Ta3V3C (space group I41/amd), (100) surface
functional: ML-r²SCAN
E<sub>ad</sub> of H using r²SCAN: -1.2 eV

C4 La2 Na1 O9 (space group P-1)
functional: ML-r2SCAN0
ε(0): 9

interface between Ce(001) and YF<sub>3</sub>(111) (β-YF3 structure)
functional: ML-r2SCAN+rVV10 with HSE06 band edges
electron injection barrier: 2.7 eV

O2 Rb2 S1 Sn1 (space group Cmcm)
functional: ML-r2SCAN+rVV10, without spin-orbit coupling, over all directions
average electron effective mass: 0.4 m_e

cadmium(II) chloride (space group Ibam)
functional: ML-HSE
high-frequency dielectric constant: 3.0

Os3Pd on amorphous ZrO2
functional: ML-r²SCAN
remark: a learned potential made the glass; this method failed a lab check
effective work function: 4.5 eV

O24 Ti7 Zr5 (space group Pc), neutral O vacancy, O-rich
functional: ML-r²SCAN
E<sub>form</sub>: 5.2 eV

Hf2Si3 (space group Pmmn)
functional: ML-r²SCAN
Drude plasma frequency calculated with r2SCAN: 3.8 eV